# Values estimated by a neural network for real and hypothetical materials (not simulated directly)

Crystal  Symmetry  Method  Spin-splitting coefficient α$_{CB}$ [eV Å]
CuGe$_5$NH$_3$I$_4$  P-1, #2  ML-r²SCAN+SOC  0.0000
C$_{10}$H$_{12}$O$_{14}$Yb$_2$  R-3m, #166  ML-r²SCAN+SOC  0.0000
Rb$_6$In$_3$CuHg$_2$F$_{18}$  P-42$_1$m, #113  ML-r²SCAN+SOC  0.0840
Rb2SrS2  I4/mmm  ML-r²SCAN+SOC  0.0000
Cs$_3$Al$_2$Sb$_3$  Cmcm, #63  ML-r²SCAN+SOC  0.0000
ZnHgSeBr  Pmma  ML-r²SCAN+SOC  0.0000
CsNa$_2$CuS$_2$  I4/mmm, #139  ML-r²SCAN+SOC  0.0000
Ga$_2$SnS$_4$  Pnma, #62  ML-r²SCAN+SOC  0.0000
PtAs2O4  P21/c  ML-r²SCAN+SOC  0.0000
K2Lu2UCoO9  C2/c  ML-r²SCAN+SOC  0.0000
orthorhombic lanthanum rhodate  -  ML-r²SCAN+SOC  0.0000
K$_2$MnO$_2$  R-3m, #166  ML-r²SCAN+SOC  0.0000
HfGa$_2$O$_5$  P2$_1$/c, #14  ML-r²SCAN+SOC  0.0000
CdAgLiCl₄  Imma, orthorhombic  ML-r²SCAN+SOC  0.0000
Sr$_3$Lu$_2$O$_6$  R-3c, #167  ML-r²SCAN+SOC  0.0000
Li$_3$AgNp$_2$O$_9$  Cmmm, #65  ML-r²SCAN+SOC  0.0000
Ba2SnGeS4  R-3m  ML-r²SCAN+SOC  0.0000
La$_3$AlSe$_6$  Cmc2$_1$, #36  ML-r²SCAN+SOC  0.0614
CsHgPS$_4$  Pnma, #62  ML-r²SCAN+SOC  0.0000
Cu$_3$HfO$_5$  I4/mcm, #140  ML-r²SCAN+SOC  0.0000
MnSnS2  Pmn21  ML-r²SCAN+SOC  0.2756
Sc$_2$GaF$_9$  P-3m1, #164  ML-r²SCAN+SOC  0.0000
CsGeAt$_3$  R3m, #160  ML-r²SCAN+SOC  0.9820
Rb$_7$K$_5$O$_6$  Amm2, #38  ML-r²SCAN+SOC  0.0711